Approximate values from a learned model (not simulated directly).

MgGa2Te4 (magnesium gallium telluride) [#164] was studied in ML-DFT-HSE06, where its electronic permittivity equals 7.9.
RbBe3GaTe5 (rubidium beryllium gallium telluride) [#198] was studied in ML-r2SCAN+rVV10, where its shear modulus equals 20 GPa.
The (0001) surface of LaTh7P16Ir2Os14 [P3221] (from the bulk band edges) was studied in ML-DFT-r2SCAN, where its ionization potential equals 4.1 eV.
Within ML-r2SCAN+rVV10, 1L-MoSi2N4 in contact with Td-WTe2 is found to have a unrelaxed work of separation of 0.3 J/m².
Within ML-DFT-r2SCAN, the (100) surface of La2Zr3Ga6Fe9 intermetallic [#38] is found to have a work function of 3.4 eV.
Within ML-r2SCAN with HSE06 band edges, interstitial Cd in Sr2CdO3 [P-3m1] (in the growth that favours it most) (remark: further charges may be stable) is found to have a formation energy with Fermi level in mid gap of 2.2 eV.
the Nb3Be/HfO2 interface was studied in ML-DFT-r2SCAN (remark: a learned potential made the glass; this method failed a lab check), where its effective work function equals 3.7 eV.
the interface of LaSc0.5Y0.5O3 with LaScO3, coherently strained to (001)-oriented Sr0.5Pb0.5Sn0.25Ti0.75O3 was studied in an ML model of a dielectric-dependent hybrid + spin-orbit coupling (remark: this method failed a lab check), where its electron barrier from the first layer into the second equals -0.4 eV.